ML-HSE06 predicts that La$_{2}$WO$_{6}$ (101) (space group I4$_{1}$/acd) (from the bulk band edges) has an ionization energy of 7.01 eV.

ML-r2SCAN predicts that the (10-10) surface of SrBi2O6 (space group P-31m) (from the bulk band edges) has an ionization energy of 7.15 eV.

ML-r2SCAN gives the (100) surface of TlSbO3 (space group Pcca) (from the bulk band edges) an ionization energy of 5.78 eV.

ML-r2SCAN gives Ca$_{2}$YPaO$_{6}$ (010) (space group P2$_{1}$/c) (from the bulk band edges) an ionization energy of 6.09 eV.